Rough figures, taken from calculations and perturbed at random

* polar orthorhombic HfO2, complex of the Sr_Hf substitutional defect and Ta substituting for Hf at nearest-neighbour separation: approximate HSE06 binding energy (positive if they attract) (Fermi level at mid-gap) 0.63 eV
* Al2O3 (space group R-3c), -4 state of the Zn_Al–V_Al complex, corundum: approximate r2SCAN (remark: The guest and the vacancy have formal charges of one sign, so they may repel, and be kept together only by the definition) long-range migration barrier (along [1 2 -1]) 3.06 eV
* 4H-SiC, silicon-site vanadium neighboring a carbon self-interstitial: approximate hybrid DFT (HSE06) (2+/+) defect level above the top of the valence band 1.06 eV
* wurtzite GaN (space group P63mc), Mn_Ga-N_i pair: approximate HSE06 charge-conserving binding energy for Mn_Ga(0) + N_i(+1) → Mn_Ga–N_i(+1) 1.11 eV
* monoclinic ZrO2, Ga on Zr's site next to interstitial F: approximate HSE06 (remark: F_i can rearrange into a lower defect) Fermi-level-dependent binding energy at mid-gap 0.38 eV
* silicon, antimony replacing a silicon atom paired with tellurium on the silicon site: approximate HSE06 binding energy (positive if they attract) (Sb_Si(+1) + Te_Si(+1) → Sb_Si–Te_Si(+2)) -0.23 eV